# Machine-learning estimates for possibly hypothetical materials (not simulated directly)

Ta3Ir3Bi2 in Amm2
functional: ML-r2SCAN+rVV10
bulk modulus: 99 GPa

Hf2WRe3 intermetallic in P63/mmc
functional: ML-PBEsol
formation energy: -0.32 eV/atom